The following values are all machine-learning estimates of the named functional's results, rather than calculations or measurements. Some random noise has been added.

The table lists the ML-predicted DFT-r2SCAN segregation energy for one Be atom in place of a host Ge atom at the interface of Ge (110) with an overlayer of VGe2 (remark: an idealized interface) as -0.7 eV.
[ML-predicted DFT-HSE06] The complex binding energy for neutral defects (positive = bound) for the gallium-ruthenium pair (Ga$_\text{In}$–Ru$_\text{i}$) in indium phosphide (InP) is 0.4 eV.
The ML-predicted DFT-HSE06 number for the E_bind (neutral defects, positive means attraction) of a defect pair of B incorporated on the In sublattice and Ca incorporated on the Ga sublattice in monoclinic Ga1 In1 O4 Zn1 (P2/m, an ordered alloy) is 1.0 eV.
Based on ML-predicted DFT-HSE06, the binding energy (neutral pair from neutral constituents, isolated defects minus complex) for Re on a lattice site next to S on a lattice site (Re(Si)–S(Si)) in elemental silicon-I is estimated at 2.4 eV.
The ML-predicted DFT-r2SCAN prediction for the best-site segregation energy (interface minus semiconductor interior) of one C atom in place of a host Ge atom at the Pt/Ge (110) interface (remark: an idealized interface) is -0.9 eV.
ML-predicted DFT-HSE06 predicts the association energy for neutral pair from neutral constituents (positive if bound) for the Cd_Ga-Crᵢ associate in monoclinic gallium oxide to be 4.2 eV.
For Ag on Ge's site next to Zr on Ge's site in diamond-cubic Ge (Fd-3m), the ML-predicted DFT-HSE06 pair binding energy (energy released on pairing) for neutral pair from neutral constituents is 1.38 eV.
Density functional theory with ML-predicted DFT-HSE06 puts the binding energy (positive if they attract) (between neutral defects) for a Zn–Cl defect pair (Zn(i)–Cl(Ge)) in α-Ge at 2.9 eV.
The predicted energy of segregation (dopant at the optimal interface site minus dopant in the semiconductor) for an interstitial vanadium atom at an interface site in the CaAl2/Si (100) stack (remark: an idealized interface), using ML-predicted DFT-r2SCAN, is -0.91 eV.
Here the binding energy (positive if they attract) (between neutral defects) for Ti on Si's site next to Zn on Si's site in diamond cubic Si (Fd-3m) is given by ML-predicted DFT-HSE06 as about 1.0 eV.
